Estimated by a model fitted to DFT

We ran ML-predicted r²SCAN+rVV10 on the LaTaO4(100) [P2_1/c]/Ag2ZnSnS4(001) [I-42m] interface and found that its work of separation is 0.74 J/m^2. When the ScSe(100) [Fm-3m]/LaSF(001) [P4/nmm] interface is calculated with ML-predicted r²SCAN+rVV10 (remark: this method failed a lab check: work of separation), the work of separation is 1.6 J/m^2. We ran ML-predicted r²SCAN+rVV10 on the Pd3Sn(111) [Pm-3m]/TiAl3(112) [I4/mmm] interface and found that its work of separation is 3.46 J/m^2. We ran ML-predicted r²SCAN+rVV10 on the Nb3Te(111) [Pm-3n]/LaVO4(001) [P2_1/c] interface (remark: this method failed a lab check: work of separation) and found that its work of separation is 1.91 J/m^2. When P212121 BaGeO3(001) on C2/c Ta2O5(100) is calculated with ML-predicted r²SCAN+rVV10, the work of separation is 0.89 J/m^2. When the Pd(100) [Fm-3m]/TiRe(100) [Pm-3m] interface is calculated with ML-predicted r²SCAN+rVV10, the work of separation is 5.03 J/m^2. We ran ML-predicted r²SCAN+rVV10 on the TaIr3(111) [Pm-3m]/WSe2(0001) [P6_3/mmc] interface (remark: this method failed a lab check: work of separation) and found that its work of separation is 1.37 J/m^2. When the Sb2Te3(0001) [R-3m]/Tm2O2S(0001) [P-3m1] interface is calculated with ML-predicted r²SCAN+rVV10, the work of separation is 0.31 J/m^2. When Fd-3m C(111) on I41/a SrMoO4(001) is calculated with ML-predicted r²SCAN+rVV10, the work of separation is 2.18 J/m^2. We ran ML-predicted r²SCAN+rVV10 on the Ag2SO4(011) [Fddd]/TiS3(10-1) [P2_1/m] interface and found that its work of separation is 0.63 J/m^2. We ran ML-predicted r²SCAN+rVV10 on the Mo2N(001) [I4_1/amd]/BeSiN2(100) [Pna2_1] interface (remark: this method failed a lab check: work of separation) and found that its work of separation is 2.48 J/m^2. When the Sr3Sn2O7(100) [Cmcm]/TiPtGe(110) [F-43m] interface is calculated with ML-predicted r²SCAN+rVV10, the work of separation is 1.28 J/m^2. When Cu(111) on Al-ended Ti3AlC2(0001) (312 MAX structure) is calculated with ML-predicted r²SCAN+rVV10 (remark: this method has passed no lab check, and failed one on pairs that react), the work of separation is 3.21 J/m^2. When the Cr(110) [Im-3m]/Mo2C(101) [Pbcn] interface is calculated with ML-predicted r²SCAN+rVV10, the work of separation is 4.14 J/m^2. We ran ML-predicted r²SCAN+rVV10 on the FeNi3(111) [Pm-3m]/OsP2(010) [Pnnm] interface (remark: this method failed a lab check: work of separation) and found that its work of separation is 3.79 J/m^2. We ran ML-predicted r²SCAN+rVV10 on the TiSi2(111) [Fddd]/PdCoO2(0001) [R-3m] interface and found that its work of separation is 4.78 J/m^2. We ran ML-predicted r²SCAN+rVV10 on the MgAu(111) [Pm-3m]/Ga2Te5(100) [I4/m] interface (remark: this method failed a lab check: work of separation) and found that its work of separation is 1.01 J/m^2. We ran ML-predicted r²SCAN+rVV10 on I4/mcm Mo5Si3(110) on P4/mbm YB4(001) and found that its work of separation is 3.73 J/m^2. We ran ML-predicted r²SCAN+rVV10 on Fm-3m TiC(100) on Pm-3m CsPbF3(100) (remark: this method failed a lab check: work of separation) and found that its work of separation is 0.81 J/m^2. When the TaB(010) [Cmcm]/PdGe(111) [Pnma] interface is calculated with ML-predicted r²SCAN+rVV10, the work of separation is 3.86 J/m^2. We ran ML-predicted r²SCAN+rVV10 on the Ir(110) [Fm-3m]/Ti3B4(001) [Immm] interface and found that its work of separation is 5.61 J/m^2. When the HfS2(0001) [P-3m1]/SrSe(100) [Fm-3m] interface is calculated with ML-predicted r²SCAN+rVV10, the work of separation is 0.32 J/m^2. We ran ML-predicted r²SCAN+rVV10 on the Nb2C(201) [Pnma]/Ba2ZrO4(001) [I4/mmm] interface (remark: this method failed a lab check: work of separation) and found that its work of separation is 1.17 J/m^2. We ran ML-predicted r²SCAN+rVV10 on a film of AgMg(110) on WO3(−101) (monoclinic tungsten trioxide structure) (remark: this method failed a lab check: a work of adhesion's change between two substrates) and found that its work of separation is 1.28 J/m^2.